Estimates, from a fitted model

For each compound: ML-estimated melting point [kelvin]; ML-estimated bulk modulus B [GPa]
CeSc, 1100 34
IN, 350 10
EuYAgMoSe6, 1300 55
Ir2SO5, 1300 150
tin ditelluride, 840 29
Ti2Cr3As3 (P-6m2, no. 187), 1700 130
Ce3Co2Te6Se2, 1400 57
Ag5AsSe4, 890 41